A fitted model's guesses for real and hypothetical materials

According to ML-r2SCAN, SrCu4Ga2(102) surface [I4/mmm, no. 139] has an electron work function of 3.34 eV.
At the ML-r2SCAN level, MnNi2Ag3(130) surface [Cmmm, no. 65] shows an electron work function of 4.34 eV.
At the ML-r2SCAN level, the (10-1) surface of Ti2V3As4 [P21/c] shows an electron work function of 4.27 eV.
According to ML-PBEsol, TiNb6Rh(132) surface [Cmmm, no. 65] has an electron work function of 4.51 eV.
At the ML-r2SCAN+rVV10 level, Sc5SiAg2Te4(100) surface [P21/m, no. 11] shows an electron work function of 4.05 eV.
At the ML-r2SCAN level, Ba3LaZn2(101) surface [Pnma, no. 62] shows an electron work function of 2.33 eV.
At the ML-r2SCAN level, CaZn4Ge3(10-10) surface [P3m1, no. 156] shows an electron work function of 3.62 eV.
According to ML-r2SCAN, Sr3Ca6Hf6Zn4N6(110) surface [Pm, no. 6] has an electron work function of 2.83 eV.
At the ML-r2SCAN level, GaLiGe(112) surface [Pnma, no. 62] shows an electron work function of 3.99 eV.
According to ML-r2SCAN, Bi4Au3O12(411) surface [Im-3, no. 204] has an electron work function of 5.62 eV.
At the ML-r2SCAN level, Ga4Zn(110) surface [I4/m, no. 87] shows an electron work function of 4.23 eV.
According to ML-r2SCAN, ScPd3(110) surface [Pm-3m, no. 221] has an electron work function of 4.22 eV.